Rough figures, taken from calculations and perturbed at random

With approximate r2SCAN, we obtain for the -4 state of Sn on Hf moving with a neighbouring V_Hf in monoclinic HfO2 a kinetic barrier to long-range diffusion (along [0 0 1]) of 2.86 eV.